* PbTi0.5Sn0.5O3–BaTi0.75Sn0.25O3 heterointerface grown on PbZr0.5Hf0.5O3(001): an ML model of a dielectric-dependent hybrid with spin–orbit coupling (remark: this method failed a lab check) hole barrier from PbSn0.5Ti0.5O3 into BaSn0.25Ti0.75O3 0.66 eV
* PbSn0.25Zr0.75O3–AgSbO3 heterointerface grown on SrTiO3(001): an ML model of a dielectric-dependent hybrid with spin–orbit coupling (remark: this method failed a lab check) hole barrier from PbZr0.75Sn0.25O3 into AgSbO3 0.22 eV
* Ba0.5Sr0.5Zr0.5Ti0.5O3–LaScO3 heterointerface grown on LaScO3(001): an ML model of a dielectric-dependent hybrid with spin–orbit coupling (remark: this method failed a lab check) hole barrier from Ba0.5Sr0.5Zr0.5Ti0.5O3 into LaScO3 -0.04 eV
* β-In0.25Al0.75GaO3–β-Sc0.75In1.25O3 heterointerface grown on β-Al0.5In0.25Ga1.25O3(010): an ML model of a dielectric-dependent hybrid with spin–orbit coupling (remark: this method failed a lab check) hole barrier from β-Al0.75In0.25GaO3 into β-In1.25Sc0.75O3 -0.24 eV